Learned estimates of DFT results for real and hypothetical materials:

1. a-HfO2–La2O3–Bi2O3 (75 mol% HfO2, 15.6 mol% La2O3, 9.4 mol% Bi2O3): ML-r²SCAN (remark: a learned potential made the glass) static dielectric constant 22.2
2. orthorhombic Mg3B2N4 (Ccce): ML-r²SCAN bulk modulus 106 GPa
3. a-As36Te25Ga23Se16: ML-HSE06 (remark: a learned potential made the glass) predicted gap without tail states 1.72 eV
4. monoclinic VMnF8 (P2/c): ML-r²SCAN+rVV10 shear modulus 18.6 GPa
5. monoclinic TlDy3Te2 (C2/m): ML-vdW-DF3-opt2 energy of formation -1.07 eV per atom
6. monoclinic Y2Gd4O9 (C2/m): ML-HSE06 predicted band gap 5.23 eV
7. monoclinic K2As2OF10 (P2/c): ML-r²SCAN mean electron mass 0.95 electron masses
8. tetragonal La2Rh3PdP4 (P-4m2): ML-r²SCAN shear modulus 61 GPa